Surrogate-model predictions for real and hypothetical materials (not calculations)

Bi3InSe6 [R3m]
functional: ML-r²SCAN+rVV10
formation enthalpy: -0.5 eV atom⁻¹